ML-r2SCAN+rVV10 gives single-layer SnS₂ on a ZrC(100) electrode a rigid work of separation of 0.92 J m⁻².
ML-r2SCAN with HSE06's shift predicts that glassy La₂O₃–SiO₂ (57.5 mol% La₂O₃, 42.5 mol% SiO₂) (remark: a learned potential made the glass; this method failed a lab check) has an estimated Tauc-plot optical bandgap of 5.51 eV.
ML-r2SCAN+rVV10 with HSE06 band edges predicts that ilmenite-structured ZnTiO₃(0001) with a Re(0001) overlayer has a φ_Bn of 1.64 eV.
ML-DFT-r2SCAN gives the Li1 O4 Sn1 Ti1(010) surface [Pnma] an E_vac − E_VBM of 4.36 eV.
ML-r2SCAN+rVV10 gives glassy SiO₂–MgO–Al₂O₃ (51.5 mol% SiO₂, 45.4 mol% MgO, 3.1 mol% Al₂O₃) (remark: a learned potential made the glass) a gravimetric density of 2.73 g cm⁻³.
ML-DFT-HSE06 gives Mo on As's site in ZnAs2 [P43212] (remark: further charges may be stable) an acceptor level (0/-) above E_v of 1.03 eV.
ML-r2SCAN+D3 gives glassy Ge₆As₁₀S₈₄ (at.%) (remark: a learned potential made the glass) an estimated band gap (tail states excluded) of 2.37 eV.
ML-DFT-HSE06 gives Ag2 Ba1 Se3 Si1 Te1 [P1] an ion-clamped dielectric constant of 6.64.
ML-r2SCAN+U predicts that Br6 Ce1 Na1 Tl2 [Cm] has an estimated bandgap energy of 2.09 eV.
ML-DFT-r2SCAN predicts that Ag2 Cu4 Ir4 Ni6 Si3 [Cmmm] has a shear modulus μ of 76 GPa.
ML-r2SCAN+U+rVV10 gives the (0001) surface of Ca3Fe3AlV2O14 [P321] an E_vac − E_VBM of 6.17 eV.
an ML model of a learned potential predicts that glassy Si₀.₆₃Al₀.₃₄Y₀.₀₃O₁.₃₉N₀.₂₈ has a specific mass of 2.66 g cm⁻³.